the rutile-structured SnO2(100)–Au(001) interface was studied in ML-r2SCAN+rVV10 with HSE06 band edges, where its n-type barrier height equals -0.38 eV. Within ML-r2SCAN+rVV10 with HSE06 band edges, the scheelite-structured SrMoO4(001)–TiAl(101) interface is found to have an n-type barrier height of 0.60 eV. Within ML-r2SCAN+rVV10 with HSE06 band edges, Cd(0001) on GeO2(101) (rutile structure) is found to have an n-type barrier height of 0.37 eV. Within ML-r2SCAN+rVV10 with HSE06 band edges, the orthorhombic perovskite-structured LaGaO3(120)–Ga(010) interface is found to have an n-type barrier height of 2.10 eV.